Surrogate-model predictions

ML-predicted HSE06 hybrid DFT run on 3C-SiC in No. 216, Va_Si-mediated S_Si diffusion, +2 charge state finished: migration barrier = 6.45 eV
estimated r2SCAN meta-GGA run on Al2O3 in R-3c, Fe migration by the vacancy mechanism, corundum, on Al's site, paired with a vacancy of Al, charge -4 finished: migration barrier = 2.36 eV